Estimates, from a fitted model

For each compound: ML-estimated total thermal conductivity [W m⁻¹ K⁻¹]; ML-estimated Debye θ [K]
Pa-3 Pt0.6Fe0.4S2 is 12.9 310
La5P2S9Cl3 is 1.23 260
Immm Ba3Na4As4 is 1.40 230
TlAgS2 is 1.06 170
NaSb0.95Bi0.05Se2 is 0.74 190
ZnBiS is 1.74 170
ScNiZn is 27.6 360
K6Cu10Bi2Pd3O10 is 1.04 230
Tl3Al3H2S7 is 0.82 170
Mn0.02Mo0.96V0.04Se2 is 19.5 250
Co4H2O7 is 9.7 580
Na2EuSiO4 is 2.89 400
Co7Ge is 29.0 430
MnSnAs2 is 8.4 240
I-43d Ho3Ru3Sb4 is 5.5 260
Fe2HPd is 22.6 340
NdSbPd is 1.62 240
Nd3Ga5W2O18 is 1.84 410
Pr4Si4Bi2O17 is 1.55 410
BaHg2P2 is 1.85 190
ZrTiAs is 18.5 370
CaSnP0.32As1.68 is 1.38 250
Lu2Ge2S7 is 1.88 260
Imm2 V3N5 is 16.4 640